A machine-learned model estimated all of the following values to approximate the stated functional; they are not calculations or measurements. Some random noise has been added.

Note on interstitial B next to interstitial Cu in HfZrO4 (Pc, an ordered alloy): association energy (neutral defects, > 0 is attractive) with ML-estimated HSE06 is -0.4 eV.
If ML-estimated HSE06 is used for the Bi–Co complex (Bi_O–Co_i) in hexagonal lanthana, the resulting E_bind for neutral pair from neutral constituents (isolated defects minus complex) is about 3.4 eV.
The ML-estimated HSE06 data give the E_bind (neutral pair from neutral constituents, energy cost of separating the pair) for F on S's site next to interstitial Ni in 2H-WS2 (P63/mmc) as about 0.6 eV.
For Al on Zn's site next to Cl on Se's site in zinc-blende ZnSe (F-43m), the ML-estimated HSE06 binding energy (positive if they attract) (between neutral defects) is 0.4 eV.
Here the binding energy of the complex (positive if bound) for neutral pair from neutral constituents for a nearest-neighbor O<sub>i</sub>–Au<sub>i</sub> pair in alpha-aluminum(III) oxide (R-3c) is given by ML-estimated HSE06 as 1.8 eV.
ML-estimated HSE06 puts the binding energy Eb (energy cost of separating the pair) for neutral pair from neutral constituents for interstitial Nb next to interstitial Ta in zinc-blende ZnSe (F-43m) at 2.16 eV.
Here the pairwise binding energy for a defect pair in 1L-WSe2 with one tin atom in place of a host W atom next to carbon on the Se sublattice (remark: all defects neutral) is given by ML-estimated HSE06 as 1.12 eV.
Using ML-estimated HSE06, we find that the pairing energy (isolated defects minus complex) for neutral defects for an O vacancy paired with Ta substituting for In in bixbyite In2O3 is -1.2 eV.
Based on ML-estimated HSE06, the binding energy (positive if they attract) (between neutral defects) for the nitrogen-germanium pair (Nᵢ–Ge_Ti) in anatase O₂Ti is estimated at about 0.6 eV.
The complex binding energy (positive means attraction) for neutral pair from neutral constituents that ML-estimated HSE06 assigns to a vacancy of O next to Li on Si's site in Si2N2O (Cmc21) is 5.4 eV.
For the binding energy (positive if they attract) (between neutral defects) for the Re–Ta complex (Re$_{Si}$–Ta$_{i}$) in zinc blende SiC, the ML-estimated HSE06 value is about 3.1 eV.
Within ML-estimated HSE06, the neutral complex binding energy for 1L-MoSe2 with an extra nickel atom on the monolayer sitting right next to titanium substituting for Mo comes to 1.74 eV.
Entry for a Ba substitutional on Hf paired with an interstitial vanadium atom in HfSiO₄ (I4₁/amd): ML-estimated HSE06 complex binding energy (neutral defects, positive = bound) = about 7.08 eV.
According to ML-estimated HSE06, the binding energy E_b (energy released on pairing) for neutral defects for Al_i-Bi_B in c-BN equals 0.0 eV.
